Estimates for ideal, clean interfaces

I4/mmm ZrAl$_{3}$ (001)/Pm$\bar{3}$m RbAu (100) stack | estimated r2SCAN+rVV10 (remark: this method failed a lab check: work of separation) | work of interfacial separation 1.7 J m⁻²
tetragonal Cu2ZnGeS4(001) with a cubic MgS(100) overlayer | estimated r2SCAN+rVV10 | work of interfacial separation 0.8 J m⁻²